formula, symmetry, system, method, ionization energy [eV]
CaPbBr4, C2/m, (131) surface, ML-r²SCAN, 6.82
triclinic Mg2Be2TeSe3, "P-1, No. 2", (11-1) surface plane, ML-r2SCAN+rVV10, 6.10
monoclinic NaAu(SO4)2, "P21/c, No. 14", (201) surface plane, ML-r²SCAN, 8.23
triclinic Mg4In4Si2BrN9, "P1, No. 1", (1-10) surface plane, ML-r2SCAN+rVV10, 4.75